## HoCoGa₄ in Cmmm
ML-r²SCAN results
absorption of a small sphere in water (700 to 1350 nm): 4.6 μm²/μm³

## Pd3Te2 in R32
ML-r²SCAN results
elastic constant (C33): 136 GPa

## Mg₂Ag₇In₂ in Imm2
ML-r²SCAN results
absorption of a small sphere in water (700 to 1350 nm): 2.8 μm²/μm³

## FeCoIr₂Ga₂ in P4/mmm
ML-r²SCAN results
reflectance (450 nm): 50 %

## Rb₃In₂I₉ in P3̄m1
ML-r2SCAN shifted to the HSE06 gap + spin-orbit coupling results
refractive index at 589 nm (across c): 2.3

## SmCuSn in P6₃mc
ML-r²SCAN results
reflectance (633 nm): 59 %

## MnNbAs2O6 in P-1
ML-r2SCAN+U+rVV10 results
largest atomic moment: 4 μB

## In₃GeSbAsO₉ in I4₁/a
ML-r²SCAN results
highest phonon frequency: 769 cm-1